Rough figures, taken from calculations and perturbed at random

compound, symmetry, case, theory, remark, result
zinc-blende InP, -, substitutional Be on the In sublattice diffusing with a In vacancy in charge state -4, approximate r2SCAN, "The guest and the vacancy have formal charges of one sign, so they may repel, and be kept together only by the definition", migration barrier (in all three dimensions) 2.08 eV
LiTaO3, R3c, "F(O) diffusing via V(O) in the +3 charge state, rhombohedral", approximate r2SCAN, "The guest and the vacancy have formal charges of one sign, so they may repel, and be kept together only by the definition", energy barrier for diffusion (excluding formation) (in all three dimensions) 1 eV
TiO2, P42/mnm, "Hf migration by the vacancy mechanism, rutile, on Ti's site, paired with a vacancy of Ti, charge -4", approximate r2SCAN, -, migration energy (along [0 0 1]) 2.3 eV
Al2O3, -, "interstitial Ca with charge +2, θ-phase", approximate r2SCAN, -, long-range migration barrier (along [0 1 0]) 1.06 eV